1. Sr2As2O7 in P212121: ML-HSE06 with spin-orbit coupling where it matters, over all directions mean electron mass 0.50 electron masses
2. TaO(PO4) in P4/n: ML-DFT-r2SCAN mean electron mass 1.62 electron masses
3. CuNi3O8 in C2/m: ML-r2SCAN+U mean electron mass 1.92 electron masses
4. C₁₀H₁₂Br₄Cl₂CuN₂O in #2: ML-r2SCAN+rVV10 mean electron mass 20.9 electron masses
5. C₁₀H₂₀MnO₁₂ in #2: ML-r2SCAN+U mean electron mass 6.0 electron masses
6. Sr2HfMoO6 in P21/c: ML-r2SCAN+U mean electron mass 1.14 electron masses
7. H26C17I3N6Cl3O4 in P-3: ML-r2SCAN+rVV10 mean electron mass 6.1 electron masses
8. Ge₁₃H₁₀N₂O₃ in #2: ML-r2SCAN+rVV10 mean electron mass 0.95 electron masses
9. KMgScI6 in Pbcn: ML-r2SCAN+rVV10 mean electron mass 6.8 electron masses
10. LiTaSeS in #186: ML-DFT-r2SCAN mean electron mass 0.54 electron masses
11. CaIn3CoW3N12 in R-3: ML-DFT-r2SCAN mean electron mass 1.95 electron masses
12. Tl₂CaTiO₆ in #146: ML-DFT-r2SCAN mean electron mass 0.40 electron masses